Predictions of a model fitted to DFT for possibly hypothetical materials

1. Rh5Hg3 (Cmmm), (221) surface: an ML model of the study of adsorption in HSE06 (starting from r²SCAN's structures) adsorption energy of H by HSE06 -0.8 eV
2. BaAc2PtO5 (No. 127): ML-r²SCAN static dielectric constant 29